These calculated values have been blurred a little, so none is exact

## ferroelectric orthorhombic HfO<sub>2</sub>, La-Si pair (La<sub>Hf</sub>–Si<sub>Hf</sub>)
approximate HSE06 hybrid DFT results
remark: the host may rearrange around La_Hf–Si_Hf(+1)
transition level ε(+1/0) measured from the VBM: 0.45 eV

## baddeleyite (ZrO<sub>2</sub>), Ca-N pair (Ca<sub>Zr</sub>–N<sub>O</sub>)
approximate HSE06 hybrid DFT results
remark: the host may rearrange around N_O(+3)
association energy for (Ca<sub>Zr</sub>-N<sub>O</sub>)<sup>+1</sup> formed from Ca<sub>Zr</sub><sup>-2</sup> + N<sub>O</sub><sup>+3</sup> (positive if bound): 1.92 eV